Learned estimates of DFT results for real and hypothetical materials (not first-principles results).

V(BF4)2 in C2/c, monoclinic by ML-r2SCAN+U -> energy separation to the next conduction band of the same spin 0.0 eV
BaBOF3 in P21/c, monoclinic by ML-r²SCAN -> average sound velocity 2.8 km s⁻¹